K1 S2 Tb1 [R-3m], Sr substituting for K by ML-DFT-HSE06 (remark: further charges may be stable; 4f levels left out) → (0/1+) thermodynamic transition level below the conduction band edge 0.05 eV
Ba1 La4 Sr1 [I4/mmm] by ML-DFT-PBEsol → D_calc 5.06 g/cm3
Cd4 O12 Pb3 S1 Si3 [P-43n] by ML-DFT-r2SCAN → r2SCAN gap without SOC 3.11 eV
dimagnesium germanide [P4/mmm] by ML-DFT-r2SCAN → ρ_0λ product 28.4 ×10⁻¹⁶ Ω m²